These calculated values have been blurred a little, so none is exact.

Result for the MoIr/AlN(000-1) contact (remark: this method failed its lab check), approximate r2SCAN with HSE06 band edges level, n-type Schottky barrier: 2.28 eV.
The short answer is that the approximate r2SCAN+rVV10 with HSE06 band edges conduction-band offset (ScPO4 minus BaSnO3) for a ScPO4(110)/BaSnO3(100) stack is 3.61 eV.
In the approximate r2SCAN+rVV10 with HSE06 band edges description of I41/amd HfSiO4(100) on I41/a NbO2(100), the conduction-band offset (HfSiO4 minus NbO2) is about 2.04 eV.
We report the approximate PBE0 E_bind (Si(Al) (q = +1) + V(Al) (q = 0) → (Si(Al)–V(Al)) (q = +1), positive = bound) for the vacancy–Si complex (VAl–SiAl) in AlN (remark: v_Al can rearrange into a lower defect) as about 0.45 eV.
The approximate r2SCAN meta-GGA functional places the migration barrier for 3D percolation for Ti migration by the interstitial mechanism in InP (F-43m, zinc-blende, charge +2, unpaired electrons: 2) at about 1.0 eV.
Method: approximate HSE06 + spin-orbit coupling; property: conduction-band offset (AlAs0.3125P0.6875 minus In0.25Al0.75As0.1875P0.8125); structure: the In0.25Al0.75As0.1875P0.8125/AlAs1−xPx (x = 0.6875) heterojunction, (110) orientation, at the in-plane lattice constant of GaAs; value: -0.17 eV.
The entry for the H–C complex (H(i)–C(N)) in β-Si3N4 (P63/m) records the approximate HSE06 hybrid DFT transition level ε(0/2−) measured down from the CBM as about 1.0 eV.
Q: What is the approximate HSE06 hybrid DFT transition level ε(2+/0) measured from the VBM for N on the O site (NO) in cubic Sc2O3 (Ia-3)? A: 2.17 eV.
What does approximate r2SCAN meta-GGA give for the ΔG_seg at grain boundaries of tungsten in iridium at 600 K? about -0.18 eV.
In approximate r2SCAN+rVV10 with HSE06 band edges, the valence-band offset (AlF3 minus CuGaTe2) associated with R-3c AlF3(10-14) on I-42d CuGaTe2(110) is about -6.75 eV.
The short answer is that the approximate r2SCAN+rVV10 work of separation per unit area for FeNi3(111) on a MgCu2(111) substrate is 3.49 J m⁻².
Next is the copper interstitial at the interface between In0.5Al0.5As and the In0.5Ga0.5As(001) substrate (1.44·10¹⁴ at./cm²), where approximate r2SCAN meta-GGA puts the dopant energy at the interface relative to that in bulk In0.5Ga0.5As at about 0.12 eV.
Next is Sb for Si in plane 4 (site 1, with 4 Si as neighbours) at a contact of amorphous Mo0.33Si0.67 on Si, sample 2, where approximate r2SCAN (Ansatz, on VASP's structure) puts the ΔE_seg (bulk reference) at about -0.40 eV.
When vacancy-assisted diffusion of substitutional Ca on Y sites in rhombohedral YOF (net charge -4) (remark: The guest and the vacancy have formal charges of one sign, so they may repel, and be kept together only by the definition) is treated with approximate r2SCAN meta-GGA, the maximum E_saddle among steps that move the dopant is about 3.13 eV.
For the single-layer MoS2/Al(110) interface (remark: this method failed a lab check: a barrier's change between two contacts, against spectra), approximate r2SCAN+rVV10 with HSE06 band edges gives the p-type Schottky barrier as about 1.54 eV.
At the approximate HSE06 hybrid DFT level, the transition level ε(0/−) measured down from the CBM for the Ga–Be complex (GaAl–BeAl) in AlN is 4.41 eV.
